Estimates for ideal, clean interfaces

| Compound | Method | Remark | Work of separation per unit area [J/m²] |
|---|---|---|---|
| cubic NbRuSb(100) on an orthorhombic RuSb2(010) substrate | ML-estimated r²SCAN+rVV10 | - | 2.04 |
| cubic Al(110) on a hexagonal PtSb(10-11) substrate | ML-estimated r²SCAN+rVV10 | - | 3.03 |
| rhombohedral Sb2TeSe2(0001) on a tetragonal Ba2ZnN2(101) substrate | ML-estimated r²SCAN+rVV10 | - | 0.45 |
| P63/mmc Ti(0001) on R-3m RbDyS2(0001) | ML-estimated r²SCAN+rVV10 | this method failed a lab check: work of separation | 0.37 |
| tetragonal Mo2N(101) on a rhombohedral RbYS2(10-14) substrate | ML-estimated r²SCAN+rVV10 | this method failed a lab check: work of separation | 1.75 |
| tetragonal Cr5B3(101) on an orthorhombic Cu2MgSiS4(010) substrate | ML-estimated r²SCAN+rVV10 | this method failed a lab check: work of separation | 2.18 |
| cubic HfC(100) on a trigonal Te(10-10) substrate | ML-estimated r²SCAN+rVV10 | this method failed a lab check: work of separation | 0.83 |
| monoclinic HgCdO2(11-1) on an orthorhombic BeSiN2(010) substrate | ML-estimated r²SCAN+rVV10 | - | 2.13 |
| tetragonal YB4(100) on a cubic Pt(110) substrate | ML-estimated r²SCAN+rVV10 | - | 4.61 |
| cubic SrMg(110) on a cubic ZrRu(110) substrate | ML-estimated r²SCAN+rVV10 | - | 2.2 |
| P63/mcm Zr5Ge3(10-10) on Fm-3m Rh2P(100) | ML-estimated r²SCAN+rVV10 | - | 4.97 |
| cubic V3Ge(100) on a cubic Cs2ZrCl6(100) substrate | ML-estimated r²SCAN+rVV10 | this method failed a lab check: work of separation | 0.36 |
| hexagonal BN(0001) on a cubic NaBr(100) substrate | ML-estimated r²SCAN+rVV10 | - | 0.26 |
| cubic Mo3Ge(100) on an orthorhombic CuSe2(010) substrate | ML-estimated r²SCAN+rVV10 | - | 2.97 |
| orthorhombic PbCl2(101) on a rhombohedral RbLuSe2(10-14) substrate | ML-estimated r²SCAN+rVV10 | - | 0.58 |
| Fm-3m CoSi2(110) on P3m1 CuScS2(11-20) | ML-estimated r²SCAN+rVV10 | this method failed a lab check: work of separation | 1.53 |
| cubic YPt2(110) on an orthorhombic CdP2(100) substrate | ML-estimated r²SCAN+rVV10 | this method failed a lab check: work of separation | 2.05 |
| cubic Ti3AlC(111) on a hexagonal Na3As(10-10) substrate | ML-estimated r²SCAN+rVV10 | this method failed a lab check: work of separation | 1.27 |
| P-6m2 WC(10-10) on F-43m ZrCoBi(100) | ML-estimated r²SCAN+rVV10 | this method failed a lab check: work of separation | 3.53 |
| Pm-3m NiAl(111) on P-6m2 WC(10-10) | ML-estimated r²SCAN+rVV10 | - | 4.31 |
| trigonal Ta2C(0001) on a hexagonal C(0001) substrate | ML-estimated r²SCAN+rVV10 | - | 1.16 |
| Cmcm BaPd(010) on R-3m PdCoO2(01-12) | ML-estimated r²SCAN+rVV10 | - | 1.51 |
| tetragonal Sn(110) on a cubic NdHg(110) substrate | ML-estimated r²SCAN+rVV10 | - | 1.69 |
| cubic Mo3Ge(100) on a tetragonal MoO2(001) substrate | ML-estimated r²SCAN+rVV10 | - | 3.31 |
| orthorhombic SiSe2(010) on an orthorhombic Sr3Sn2O7(100) substrate | ML-estimated r²SCAN+rVV10 | - | 0.32 |
| orthorhombic TaB(111) on an orthorhombic Ni2Ge(100) substrate | ML-estimated r²SCAN+rVV10 | - | 3.89 |
| P213 CoSi(100) on P63/mmc Ta2GaC(0001) | ML-estimated r²SCAN+rVV10 | - | 4.71 |
| P-3m1 Pr2O2S(0001) on Fd-3m Si(111) | ML-estimated r²SCAN+rVV10 | - | 1.44 |
| cubic ZrRh3(111) on a cubic ZrIr3(100) substrate | ML-estimated r²SCAN+rVV10 | - | 4.96 |
| orthorhombic CrB(010) on a cubic TmIn3(100) substrate | ML-estimated r²SCAN+rVV10 | - | 3.53 |
| cubic Fe(110) on a cubic Nb3Au(111) substrate | ML-estimated r²SCAN+rVV10 | - | 4.23 |
| orthorhombic Ga(001) on a cubic Na2Te(111) substrate | ML-estimated r²SCAN+rVV10 | this method failed a lab check: work of separation | 0.45 |